Estimates, from a fitted model

# ML-estimated thermal conductivity κ [W m⁻¹ K⁻¹]; ML-estimated highest phonon frequency [cm^-1]; ML-estimated θ_D [kelvin]; ML-estimated melting point [K]; ML-estimated bulk modulus [GPa]
Li2MgHg = 69, 353, 220, 760, 34.2
NaMn(SO4)F (C2/c) = 1.83, 1206, 430, 1055, 57
Bi2AsBrS2 = 0.53, 311, 160, 802, 32.3
GeCr2S4 = 1.63, 385, 360, 1280, 65
KNiBi = 5.0, 245, 150, 950, 26.5
CrGe0.9Sn0.1S3 = 2.28, 439, 300, 1190, 42.1
PSe9Tl6Yb3 = 0.56, 285, 140, 1048, 32.8
SrFSnSbS3 = 0.73, 391, 220, 981, 30.5
CsLi5Te3 = 1.60, 344, 220, 1177, 20.7
ordered Rb1.5Li0.5Te = 1.06, 259, 140, 994, 15.4
Li3VSe4 = 2.07, 440, 170, 846, 14.2
InSnS (R-3m) = 9.9, 280, 190, 882, 36.8
Pb0.61Sn0.39S = 0.56, 215, 200, 1080, 42.8
Al0.49Ga0.51P (F-43m) = 36.4, 438, 470, 1908, 88
TaMo2S4 = 3.53, 434, 350, 1617, 111
Ca2Ta3AgO10 = 1.49, 904, 400, 1812, 146